Predictions of a model fitted to DFT for materials that may not exist

ML-r2SCAN with hybrid band edges predicts that amorphous Zr0.7Ta0.3O2.15 on GaN (remark: a learned potential made the glass; this method failed a lab check) has a ΔE<sub>c</sub> (Zr<sub>0.7</sub>Ta<sub>0.3</sub>O<sub>2.15</sub> minus GaN) of 1.31 eV.

ML-HSE06 + spin-orbit coupling gives Zn0.8125Mg0.1875Te/Zn0.0625Mg0.9375Se0.5Te0.5 on CdSe(110) (remark: this method failed a lab check) a ΔE<sub>v</sub> (Zn<sub>0.8125</sub>Mg<sub>0.1875</sub>Te relative to Zn<sub>0.0625</sub>Mg<sub>0.9375</sub>Se<sub>0.5</sub>Te<sub>0.5</sub>) of 0.89 eV.